1. Sn2O4C (P212121, No. 19): ML-DFT-HSE06 estimated energy band gap 3.97 eV
2. Nb5FeO14 (P-1, No. 2): ML-DFT-HSE06 estimated energy band gap 3.42 eV
3. Ba7CaTe16 (I-42m, No. 121): ML-PBE0 estimated energy band gap 1.64 eV
4. Ag2RbNaTe2 (P-3m1, No. 164): ML-DFT-HSE06 estimated energy band gap 1.22 eV
5. N17H18O3Th (P-1, No. 2): ML-DFT-HSE06 estimated energy band gap 4.93 eV
6. La8TeS4N4O (P-1, No. 2): ML-DFT-HSE06 estimated energy band gap 1.96 eV
7. In3YP2O12 (Pm-3m, No. 221): ML-DFT-HSE06 estimated energy band gap 2.44 eV
8. Li2CN2 (I4/mmm, No. 139): ML-DD-r2SCANH with spin-orbit coupling estimated energy band gap 6.82 eV